Rough figures, taken from calculations and perturbed at random

formula & symmetry & system & theory & remark & result \\
\hline
sapphire (Al2O3) & - & Hf_Al-Si_Al pair & approximate DFT-HSE06 & - & binding energy (positive if they attract) (Hf_Al(+1) + Si_Al(+1) → Hf_Al–Si_Al(+2)) -0.05 eV \\
wurtzite AlN & - & V_Al-H_i pair & approximate DFT-HSE06 & v_Al can rearrange into a lower defect & binding energy (positive if they attract) (v_Al(0) + H_i(+1) → v_Al–H_i(+1)) 2.34 eV \\
ZB GaAs & - & S_As-V_As pair & approximate DFT-HSE06 & the host may rearrange around S_As–v_As(0); S_As–v_As can rearrange into a lower defect; v_As can rearrange into a lower defect & binding energy (positive if they attract) (S_As(+1) + v_As(-1) → S_As–v_As(0)) 0.74 eV \\
2H-MoS2 & P63/mmc & N on S's site next to N on S's site & approximate DFT-HSE06 & - & binding energy (positive if they attract) (between neutral defects) 0.4 eV \\
3C-GaP & - & N_P-S_P pair & approximate DFT-HSE06 & - & binding energy (positive if they attract) (N_P(0) + S_P(+1) → N_P–S_P(+1)) -0.37 eV \\
InGaZnO4 & P2/m & Ga_Zn-Si_Ga pair, alloy in an ordered configuration & approximate DFT-HSE06 & - & binding energy (positive if they attract) (Ga_Zn(+1) + Si_Ga(+1) → Ga_Zn–Si_Ga(+2)) -0.47 eV \\
wurtzite ZnO & P63mc & Cl on O's site next to Ga on Zn's site & approximate DFT-HSE06 & - & binding energy (positive if they attract) (Fermi level at the conduction band's bottom) -1.16 eV \\
4H-SiC & - & As_Si-F_i pair & approximate DFT-HSE06 & - & binding energy (positive if they attract) (Fermi level at mid-gap) 0.29 eV \\
monoclinic HfO2 & P21/c & F on O's site next to interstitial N & approximate DFT-HSE06 & F_O–N_i can rearrange into a lower defect; N_i can rearrange into a lower defect & binding energy (positive if they attract) (F_O(+1) + N_i(+1) → F_O–N_i(+2)) 0.05 eV \\
bixbyite Y2O3 & - & V_O-V_Y pair & approximate DFT-HSE06 & - & binding energy (positive if they attract) (between neutral defects) 5.87 eV \\
wurtzite GaN & P63mc & P_N-Si_Ga pair & approximate DFT-HSE06 & - & binding energy (positive if they attract) (P_N(0) + Si_Ga(+1) → P_N–Si_Ga(+1)) 0.18 eV \\
cassiterite (SnO2) & - & Sb_Sn-H_i pair & approximate DFT-HSE06 & - & binding energy (positive if they attract) (Fermi level at the conduction band's bottom) -0.52 eV \\
HfZrO4 & Pc & N_O-Y_Zr pair, alloy in an ordered configuration & approximate DFT-HSE06 & - & binding energy (positive if they attract) (N_O(+1) + Y_Zr(-1) → N_O–Y_Zr(0)) -0.29 eV \\
diamond-cubic Ge & - & Ga_Ge-Sb_Ge pair & approximate DFT-HSE06 & - & binding energy (positive if they attract) (Ga_Ge(-1) + Sb_Ge(+1) → Ga_Ge–Sb_Ge(0)) 0.24 eV \\
beta-Ga2O3 & - & C_O-V_O pair & approximate DFT-HSE06 & - & binding energy (positive if they attract) (Fermi level at the conduction band's bottom) 0.8 eV \\
m-ZrO2 & - & Ca_Zr-F_i pair & approximate DFT-HSE06 & Ca_Zr–F_i(-1) can rearrange into a lower defect; the host may rearrange around Ca_Zr–F_i(-1); Ca_Zr–F_i can rearrange into a lower defect; the host may rearrange around Ca_Zr(0); the host may rearrange around F_i(0); F_i can rearrange into a lower defect & binding energy (positive if they attract) (between neutral defects) 0.1 eV \\